Machine-learning estimates (not first-principles results)

formula & space group & theory & modulus of rigidity [GPa] \\
\hline
Hf3Ir2AuAl3 & P-62m & ML-r²SCAN & 81 \\
CsTi3InSb4 & P6/mmm & ML-r²SCAN+rVV10 & 16 \\